Surrogate-model predictions for possibly hypothetical materials (not simulated directly):

Compound	Symmetry	System	Theory	Remark	(+/0) defect level above the top of the valence band [eV]
Au2 O4 Sr1	I41/a, no. 88	point defect H(i)	ML-r²SCAN with HSE06 band edges	further charges may be stable	2.3
Pt3 S8 V2	Pbam, no. 55	point defect S(Pt)	ML-r²SCAN+rVV10 with HSE06 band edges	further charges may be stable	0.5
magnesium telluride (MgTe)	P63mc, no. 186	point defect Te(i)	ML-DFT-HSE06	further charges may be stable	0.6
S1 Sb2 Te2	R-3m, no. 166	point defect Cl(S)	ML-r²SCAN+rVV10 with HSE06 band edges	further charges may be stable	0.4
elemental selenium (Se)	P3121, no. 152	point defect Cl(Se)	ML-r²SCAN+rVV10 with HSE06 band edges	further charges may be stable	0.5
rubidium(I) oxide (Rb2O)	Fm-3m, no. 225	point defect v(O)	ML-r²SCAN+rVV10 with HSE06 band edges	further charges may be stable	2.3
platinic oxide (PtO2)	Pnnm, no. 58	point defect N(O)	ML-r²SCAN with HSE06 band edges	further charges may be stable	0.3
Eu3 F1 Mo4 O16	P-1, no. 2	point defect v(O)	ML-DD-RSH-CAM	further charges may be stable	4.0
As4 Au3 Lu1 Si1	Ccc2, no. 37	point defect v(Si)	ML-DFT-HSE06	further charges may be stable	0.2
cadmium telluromolybdate (CdMoTeO6)	P-421m, no. 113	point defect Li(i)	ML-DFT-HSE06	further charges may be stable	3.3
CaCd2O3	R-3m	La on Ca's site	ML-r²SCAN with HSE06 band edges	further charges may be stable	2.2
Zn3BN3	P213	O on N's site	ML-DFT-HSE06	further charges may be stable	2.2
tin(IV) oxide (SnO2)	Pbcn, no. 60	point defect P(Sn)	ML-DFT-HSE06	further charges may be stable	3.2
Be1 Li1 P1	P4/nmm, no. 129	point defect Al(Be)	ML-DFT-HSE06	further charges may be stable	1.8
S4 Sr1 Y2	Pnma, no. 62	point defect Cl(S)	ML-r²SCAN with HSE06 band edges	further charges may be stable	2.7
Ba4 Hf1 O12 Ti3	R3m, no. 160	point defect Nb(Hf)	ML-r²SCAN with HSE06 band edges	further charges may be stable	3.6